Estimates, from a fitted model

Columns: ML-estimated Youngs modulus [GPa]; ML-estimated bulk modulus K [GPa]; ML-estimated Debye temperature θ_D [kelvin]; ML-estimated atomic volume [Å³/atom]; ML-estimated formation enthalpy per atom [eV atom⁻¹]
Ag2S0.91Se0.09 [P21/c, No. 14]: 27.4, 59, 150, 19.3, -0.12
Mg-Mn-Al compound Mg4MnAl: 84, 57, 410, 19.3, -0.05
Ba0.92Ni4Sb8.16Sn3.84: 109, 79, 260, 24, -0.32
Al-Mn compound Al0.02Mn0.98: 184, 130, 430, 12.3, -0.07
Ti2SeC [P63/mmc, No. 194]: 264, 170, 620, 13.4, -1.21
erbium terbium nickel boride (Er1.638Tb0.182Ni21B6) [Fm-3m, No. 225]: 229, 210, 430, 10.5, -0.34
LaNiC4: 120, 100, 410, 13.8, -0.14
Hf3Zr2C3N2: 440, 250, 570, 12.4, -1.51